A fitted model's guesses for known or invented materials

Formula & Space group & Case & Theory & Remark & Result \\
\hline
SrFeH6PbO6 & P21/c & - & ML-r2SCAN+U & without LO-TO splitting & top zone-centre optical mode 3671 cm-1 \\
AsAl$_{15}$Zn$_{8}$Se$_{32}$(100) & No. 82 & - & ML-DFT-r2SCAN & - & E$_{surf}$ 0.49 J/m2 \\
yttrium thiophosphate & No. 82 & neutral vacancy on the P sublattice, P-rich & ML-DFT-r2SCAN & - & formation energy 3.20 eV \\
tetragonal ZnGeP$_{2}$(100)/hexagonal SrCuAs(0001) & - & - & ML-r2SCAN+rVV10 with HSE06 band edges & - & valence-band edge of the film above that of the substrate -0.82 eV \\
HfO$_{2}$–Rh$_{3}$Ni interface & - & - & ML-DFT-r2SCAN & a learned potential made the glass; this method failed a lab check & EWF 4.64 eV \\
Ru(CO$_{3}$)(O$_{2}$) & No. 1 & - & ML-r2SCAN+U+rVV10 and HSE06 & - & ε$_{s}$ 9.3 \\
Ca2MgSn3N6 & R3 & (10-11) surface & ML-DFT-r2SCAN & - & ionization energy 3.80 eV \\
amorphous Ge16Sb15Te69 & - & - & ML-DFT-r2SCAN & a learned potential made the glass & low-frequency dielectric constant 36.4 \\
Zn$_{3}$Te$_{2}$Se(101) & No. 4 & - & ML-DFT-r2SCAN & - & E$_{surf}$ 0.31 J/m2 \\
TlSr$_{2}$MnO$_{5}$ & No. 123 & at 300 K & ML-r2SCAN+U & - & isotopically pure lattice thermal conductivity 3.8 W m-1 K-1 \\
MgHg$_{3}$Se$_{4}$ & No. 215 & H at an interstitial site & ML-DD-RSH-CAM & further charges may be stable & E(0/+) - E$_{VBM}$ 1.05 eV \\
Sc$_{2}$Sn$_{2}$O$_{7}$–4H-SiC interface & - & - & ML-r2SCAN with hybrid band edges & a learned potential made the glass; this method failed a lab check & conduction-band edge of the insulator above that of the semiconductor -0.89 eV \\
HfZrTeCSe & No. 38 & - & ML-DFT-HSE06 & - & estimated electronic band gap 0.00 eV \\
Pm-3m CoAl(110) on Pnma LaAsTe(001) & - & - & ML-r2SCAN+rVV10 with HSE06 band edges & this method failed a lab check & n-type Schottky barrier height 0.05 eV \\
a-Sr$_{0.51}$La$_{0.25}$Si$_{0.24}$O$_{1.365}$ & - & - & ML-DFT-HSE06 & a learned potential made the glass & estimated band gap E$_{g}$ including band-tail states 4.78 eV \\
interface of GaAsP (31.25% P) with InAlAs (50% In), pseudomorphic on Al$_{0.6875}$Ga$_{0.3125}$P(001) & - & - & ML-HSE06 with spin–orbit coupling & this method failed a lab check & valence-band edge of the first layer above that of the second layer -0.08 eV \\
Zr$_{2}$MnSi$_{2}$ & No. 12 & paired Mn-on-Si and Si-on-Mn antisites, charge: 0 & ML-DFT-r2SCAN & - & total energy change on exchanging the positions of two nearby atoms 2.26 eV \\
1L-TiS$_{3}$ supported on TiN(110) & - & - & ML-r2SCAN+rVV10 with HSE06 band edges & this method failed a lab check & n-type Schottky barrier height 0.16 eV \\
Sb(0001) on AlPO4(10−12) (berlinite structure) & - & - & ML-r2SCAN+rVV10 with HSE06 band edges & - & n-type Schottky barrier height 2.64 eV \\
SrPtZnGa(11-20) & No. 160 & - & ML-DFT-r2SCAN & - & E$_{vac}$ − E$_{F}$ 3.52 eV \\
Li$_{10}$Zn$_{3}$Ga$_{2}$Fe$_{3}$Cu$_{2}$O$_{20}$ & No. 156 & - & ML-r2SCAN+U & - & formation energy per atom -1.77 eV atom⁻¹ \\
AgGa$_{3}$As$_{2}$Se$_{2}$ & No. 115 & Th dopant on an Ag site & ML-DFT-HSE06 & further charges may be stable & E(0/+) - E$_{VBM}$ 0.97 eV \\
AuBa$_{24}$Hg$_7$Te$_{32}$ & P$\bar{4}$3m & - & ML-r2SCAN+rVV10 & - & modulus of rigidity (G) 12.5 GPa \\
Ga$_{2}$SbS$_{4}$ & No. 126 & - & ML-DFT-HSE06 & - & estimated electronic band gap 3.10 eV \\
Ca$_{2}$ScS$_{3}$ & No. 71 & - & ML-DFT-r2SCAN & - & estimated electronic band gap 0.00 eV \\
BaZr$_{4}$Ti$_{22}$Tc$_{24}$ & No. 123 & - & ML-DFT-r2SCAN & - & formation energy per atom -0.47 eV atom⁻¹ \\
LaYAgGePd & R-3 & - & ML-DFT-r2SCAN & - & plasma energy 2.02 eV \\
BaSi$_{6}$/BAs(001) interface & - & - & ML-r2SCAN with HSE06 band edges & this method failed a lab check & n-type Schottky barrier height 1.33 eV \\
Ca$_{2}$Ge$_{7}$O$_{16}$(100) & No. 117 & from the bulk band edges & ML-DFT-r2SCAN & - & ionization energy 8.22 eV \\
TiMn$_{2}$AgAsPd$_{5}$ & No. 123 & - & ML-DFT-r2SCAN & - & formation energy per atom -0.47 eV atom⁻¹ \\
PAsSe$_{3}$ & No. 111 & - & ML-vdW-DF-cx & - & estimated electronic band gap 0.84 eV \\
RaSnO$_{3}$ & No. 166 & - & ML-DFT-r2SCAN & - & hole effective mass 2.62 m0 \\